Sr$_6$Sn$_2$Ge (space group P-62m), Ge vacancy migration, path: the easiest by ML-r²SCAN on a learned potential's paths -> migration barrier 2.0 eV